Calculated results with some random noise added

formula  symmetry  system  method  remark  result
4H-SiC  -  one Al atom in place of a host Si atom with a vacancy left by a missing Si atom as its nearest neighbour  approximate HSE06  Al_Si–v_Si(-1) can rearrange into a lower defect; Al_Si–v_Si can rearrange into a lower defect  transition level above valence band (-1/-2) 1.73 eV
α-quartz SiO2  P3221  one Hf atom in place of a host Si atom immediately neighbouring C substituting for O  approximate HSE06  C_O–Hf_Si(+4) can rearrange into a lower defect; C_O–Hf_Si(+4) has rearranged away from the named sites; C_O–Hf_Si(+4) may not be converged; the host may rearrange around C_O–Hf_Si(+4)  binding energy of the complex formed via C_O(+2) + Hf_Si(0) + 2 h⁺ → C_O–Hf_Si(+4) 3.23 eV
monoclinic ZrO2  -  nearest-neighbour configuration of the N-on-O substitution and C substituting for O  approximate HSE06  a level of C_O–N_O may be missing  energy of the +1/-3 transition above the valence band top 3.84 eV
wurtzite AlN  -  substitutional Ge on the Al site adjacent to the Ti-on-Al substitution  approximate HSE06  -  ε(-1/-2) above the valence band maximum 6 eV